# Values estimated by a neural network for materials that may not exist

ML-r2SCAN run on Mg4Rh5In (space group R-3m) finished: worst-axis ρ0λ = 11.4 ×10⁻¹⁶ Ω m²